compound & symmetry & system & functional & E$_{f}$ [eV] \\
\hline
CmHf$_{6}$N$_{9}$ & R$\bar{3}$, #148 & neutral point defect V$_{N}$, N-rich & ML-r²SCAN & 4.4 \\